Output of a DFT surrogate for possibly hypothetical materials (not simulated directly):

ML-r2SCAN with HSE06 band edges run on HgMg2S3 (space group No. 43), Pm-on-Hg substitution, growth conditions giving the lowest defect formation energy (remark: further charges may be stable) finished: formation energy with Fermi level in mid gap = 0.86 eV
ML-r²SCAN run on a-Hf0.52Si0.48O0.96N0.69 (remark: a learned potential made the glass) finished: static dielectric constant = 14.0